Formula; Theory; Remark; Formation energy [eV/atom]
non-crystalline Se49Ge38As13; ML-r2SCAN+D3; a learned potential made the glass; -0.10